Machine-learning estimates, not calculations

Al (111)/Sn (110) / ML-predicted r²SCAN+rVV10 / work of separation 1.29 J/m²
RbN3 (100)/MgTe (10-10) / ML-predicted r²SCAN+rVV10 / work of separation 0.45 J/m²